| Formula | Symmetry | Theory | Result |
|---|---|---|---|
| CaPdIrO6 | P-31c | ML-r2SCAN meta-GGA | high-frequency dielectric constant 9 |
| RbGa2I3 | P21/m | ML-r2SCAN meta-GGA | clamped-ion permittivity ε_∞ computed with the r2SCAN functional 5.3 |
| MnV(AsO4)2F2 | P21/m | ML-HSE06 hybrid DFT | high-frequency dielectric constant 3.8 |
| AgGa3As2Se2 | C2 | ML-r2SCAN meta-GGA | high-frequency dielectric constant 10 |
| C16H20O | P21 | ML-r2SCAN meta-GGA | clamped-ion permittivity ε_∞ computed with the r2SCAN functional 2.7 |
| Na2Ge3O7 | P21/m | ML-r2SCAN meta-GGA | clamped-ion permittivity ε_∞ computed with the r2SCAN functional 3.0 |
| HfSiW2S2O16 | C2/c | ML-r2SCAN meta-GGA | high-frequency dielectric constant 3.2 |
| LiFeF3 | Cmcm | ML-r²SCAN+U and HSE06 | high-frequency dielectric constant 2.3 |